At the ML-DFT (r2SCAN) level, Ni5Ga3 deposited on AlSb(110) shows an interface energy of 0.77 J/m².
According to ML-DFT (r2SCAN), ZrB2 deposited on Si(100), with Sb segregation has an interface energy of 1.99 J/m².
At the ML-DFT (r2SCAN) level, ScSb on GaN(000-1) shows an interface energy of 0.30 J/m².
According to ML-DFT (r2SCAN), Ni4B3 deposited on Si(100), with Ba segregation has an interface energy of 0.67 J/m².
At the ML-DFT (r2SCAN) level, Pd3Sn deposited on Si(100) shows an interface energy of -0.02 J/m².
At the ML-DFT (r2SCAN) level, TiAl3 deposited on ZnS(110) shows an interface energy of 0.75 J/m².
According to ML-DFT (r2SCAN), TiGa3 deposited on N-terminated diamond(111) has an interface energy of 4.43 J/m².
According to ML-DFT (r2SCAN), Cr3Ga deposited on SiGe(100) has an interface energy of 1.39 J/m².
At the ML-DFT (r2SCAN) level, Ni3B deposited on CdSe(10-10) shows an interface energy of 1.38 J/m².
According to ML-DFT (r2SCAN), Ti3Ga deposited on AlGaN2(0001) has an interface energy of -1.61 J/m².
According to ML-DFT (r2SCAN), IrTe2 on GaAs(001) has an interface energy of 0.71 J/m².
At the ML-DFT (r2SCAN) level, HfB2 deposited on ZnS(110) shows an interface energy of 1.17 J/m².